Machine-learning estimates, not calculations

When La on Zn's site next to La on Zn's site in cubic ZnS is calculated with surrogate HSE06, the binding energy evaluated at mid-gap is -0.35 eV.

We ran ML-HSE06 on Ga on Ca's site next to interstitial Mn in fluorite CaF2 and found that its binding energy of the complex formed via Ga_Ca(-1) + Mn_i(0) → Ga_Ca–Mn_i(-1) is 1.31 eV.

When a La dopant on an Al site next to a vanadium interstitial defect in alpha-Al2O3 in R-3c, No. 167 is calculated with ML-DFT-HSE06, the binding energy of the complex (positive = bound) for (La_{Al}–vanadium_{i}) (q = -1) from La_{Al} (q = 0) + vanadium_{i} (q = -1) is 0.78 eV.

We ran surrogate HSE06 on a nearest-neighbor pair of a lithium atom at an interstitial site and interstitial cobalt in silicon and found that its charge-neutral pair binding energy is 0.27 eV.

We ran surrogate HSE06 on a chromium atom at an interstitial site next to interstitial iron in ceria (CeO2) in Fm-3m and found that its binding energy of the +2 complex is 0.48 eV.

When a Li_W substitution next to an extra, interstitial carbon atom in 2H-WS2 is calculated with surrogate HSE06, the complex binding energy, Li_W(-2) + C_i(+1) → Li_W–C_i(-1) is 3.6 eV.

We ran estimated HSE06 on a single Co interstitial in the first coordination shell of one Sr atom in place of a host Sn atom in rutile SnO2 in P42/mnm and found that its binding energy for E_F pinned at the valence band's top is 0.71 eV.

We ran ML-predicted HSE06 on interstitial C adjacent to Zn occupying one In site in bixbyite In2O3 and found that its binding energy (positive if they attract) (Zn_In(-1) + C_i(+4) → Zn_In–C_i(+3)) is 3.08 eV.

When substitutional Ba on the Zr site directly beside a single Sr atom replacing Hf in Hf0.5Zr0.5O2 in hafnia's polar orthorhombic form, with Hf and Zr in alternate (001) planes is calculated with surrogate HSE06, the binding energy (positive if they attract) (Fermi level at the conduction band's bottom) is -0.28 eV.

We ran ML-estimated HSE06 on a vanadium interstitial complexed with Li incorporated on the In sublattice in zinc-blende indium phosphide in No. 216 and found that its binding energy of the complex (energy cost of separating the pair) for Li_In²⁻ + vanadium_i¹⁺ ⇌ (Li_In–vanadium_i)¹⁻ is 1.35 eV.

We ran ML-estimated HSE06 on the Ti-on-Al substitution directly beside substitutional As on the N site in wurtzite AlN and found that its pair binding energy (As_N(+1) + Ti_Al(+1) → As_N–Ti_Al(+2)) is -0.23 eV.

When a single Cu interstitial as a nearest neighbour of the Fe_La substitutional defect in hexagonal La2O3 is calculated with ML-estimated HSE06, the binding energy for all-neutral constituents is 2.89 eV.

When lutetium replacing a molybdenum atom paired with phosphorus replacing a sulfur atom in 2H-MoS2 is calculated with ML-HSE06, the energy released by the reaction Lu_Mo(-1) + P_S(-1) + h⁺ → Lu_Mo–P_S(-1) is -0.03 eV.

When an extra, interstitial Co atom beside Mg replacing a Si atom in 4H-SiC is calculated with surrogate HSE06, the pair binding energy (Mg_Si(-1) + Co_i(+1) → Mg_Si–Co_i(0)) is 2.14 eV.

We ran ML-predicted HSE06 on Si on Ga's site next to Y on Ga's site in wurtzite GaN and found that its binding energy for all-neutral constituents is 0.14 eV.

We ran ML-HSE06 on titanium at a zinc site beside phosphorus on the zinc site in zinc-blende ZnSe and found that its defect-pair binding energy for P_Zn(+1) + Ti_Zn(0) → P_Zn–Ti_Zn(+1) is 0.34 eV.

We ran ML-estimated HSE06 on a complex of Cl in place of one O atom and a Na atom occupying a Zr site in monoclinic ZrO2 in P21/c and found that its complex binding energy with E_F at mid-gap is 1.6 eV.

When a complex of Nb at a La site and the O vacancy in rhombohedral LaAlO3 is calculated with estimated HSE06, the binding energy (positive if they attract) (Nb_La(0) + v_O(0) → Nb_La–v_O(0)) is 0.48 eV.

When Ba on Si's site next to a vacancy of O in Si2N2O in Cmc21 is calculated with ML-HSE06, the reaction energy gain for Ba_Si(0) + v_O(+2) → Ba_Si–v_O(+2) is 3.94 eV.

We ran ML-estimated HSE06 on Hf on Si's site next to interstitial Fe in α-quartz SiO2 in P3221 and found that its binding energy (positive if they attract) (Hf_Si(0) + Fe_i(0) → Hf_Si–Fe_i(0)) is 0.47 eV.

We ran ML-predicted HSE06 on a nearest-neighbor pair of a Si_P substitution and substitutional Mn on the Ga sublattice in zinc-blende GaP in F-43m and found that its binding energy of the complex formed via Mn_Ga(-1) + Si_P(-1) → Mn_Ga–Si_P(-2) is -0.46 eV.

When an extra F atom between lattice sites and a single Sb atom replacing Ga side by side in crystalline InGaZnO4, with Ga and Zn ordered in rows is calculated with ML-estimated HSE06, the binding energy of the complex formed via Sb_Ga(+2) + F_i(-1) → Sb_Ga–F_i(+1) is 0.98 eV.

We ran ML-estimated HSE06 on Ca at a site normally held by Ge and the Ca_Ge substitutional defect side by side in rutile GeO2 and found that its E_B (neutral) is 2.07 eV.

When aluminum on the silicon site next to manganese replacing a silicon atom in β-Si3N4 is calculated with ML-estimated HSE06, the neutral complex dissociation energy is 1.35 eV.

When substitutional N on the B sublattice paired with a Si atom occupying a N site in cubic BN is calculated with ML-predicted HSE06, the charge-conserving binding energy for N_B(+2) + Si_N(+1) → N_B–Si_N(+3) is 1.97 eV.

When B on C's site next to Si on C's site in diamond is calculated with surrogate HSE06, the stabilization energy of the pair in B_C(-1) + Si_C(0) + 2 h⁺ → B_C–Si_C(+1) is 0.58 eV.

When a complex of a P_Si substitution and a S atom occupying an O site in zircon, ZrSiO4 is calculated with surrogate HSE06, the binding energy in the neutral charge state is 0.63 eV.

We ran surrogate HSE06 on a vacancy of Hf next to interstitial Cu in m-HfO2 and found that its binding energy at E_F = mid-gap is 3.96 eV.

When a nearest-neighbor pair of a F interstitial and Na on the Sc site in cubic Sc2O3 is calculated with ML-predicted HSE06, the binding energy of the -3 complex is -0.12 eV.

We ran surrogate HSE06 on a nearest-neighbor pair of an extra, interstitial sodium atom and silicon replacing a tin atom in litharge-type SnO and found that its pair binding energy (Si_Sn(0) + Na_i(+1) → Si_Sn–Na_i(+1)) is 0.2 eV.

We ran ML-HSE06 on a Na_Ga substitution paired with a Si atom occupying a Ga site in zinc-blende GaAs and found that its binding energy (positive if they attract) (Fermi level at the valence band's top) is 0.39 eV.

When Na at a site normally held by Zn in the first coordination shell of C substituting for O in wurtzite ZnO is calculated with ML-HSE06, the binding energy (positive if they attract) (Fermi level at mid-gap) is 0.6 eV.